Output of a DFT surrogate for real and hypothetical materials:

ML-r2SCAN+U predicts that Sr8Gd7Cr7WO32 in P21, monoclinic has a predicted band gap of 1.9 eV. ML-r2SCAN+rVV10 with HSE06 band edges gives aluminum at the zinc position (AlZn) in ordered Mg0.5Zn0.5Se in Pmn21, orthorhombic (remark: further charges may be stable) an ε(+/0) − Ev of 3.0 eV. ML-r²SCAN predicts that NbIn2 in Cmmm, orthorhombic has a rigidity modulus of 52 GPa. ML-r²SCAN predicts that Sr3Au7Ge4 in Imm2, orthorhombic has a formation enthalpy of -0.5 eV per atom. ML-r²SCAN predicts that a-SiO2/a-HfO2 (oxide layer: 75% Tm + 25% Sn) (remark: a learned potential made the glass; this method failed a lab check; the HfO2 is largely crystalline) has a Vt shift of -0.21 V. ML-HSE predicts that NaAsSe2 in Pc, monoclinic has a predicted band gap of 1.7 eV. ML-r²SCAN gives NiAg6Au2 in C2/m a ħω_p of 6.1 eV. ML-r²SCAN predicts that Zr3In in I4/mmm, tetragonal (remark: without LO-TO splitting) has a highest phonon wavenumber at q = 0 (without LO–TO splitting) of 190 cm⁻¹.